Machine-learning estimates, not calculations

ML-HSE06 predicts that the Li–vacancy complex (LiAl–VO) in α-alumina (remark: shallow levels aren't counted) has an E(0/1-) - E_VBM of 4.63 eV.

ML-HSE06 gives the Hf–Li complex (HfZr–LiZr) in monoclinic zirconia in P2_1/c a binding energy E_b (energy cost of separating the pair) for n-type limit, E_F = E_c of 0.05 eV.